crystal	space group	method	imaginary dielectric function ε<sub>2</sub> (interband only) at 5 eV
Hf<sub>2</sub>MnPt<sub>5</sub>	I4/mcm	ML-DFT (r2SCAN)	11.0